# Estimates from a network trained on simulations for known or invented materials (not simulated directly)

| Formula | Symmetry | Theory | Remark | Highest Γ-point phonon frequency [cm⁻¹] |
|---|---|---|---|---|
| O4 Pt1 Si1 | R3m | ML-r2SCAN meta-GGA | without LO-TO splitting | 911 |
| In1 Se8 Tb5 | F4̄3m | ML-r2SCAN meta-GGA | without LO-TO splitting | 195 |